Surrogate-model predictions for real and hypothetical materials (not calculations)

ML-GGA-PBEsol run on Ca4In3Li [R-3m, no. 166] finished: ρ(300 K) = 34.7 μΩ-cm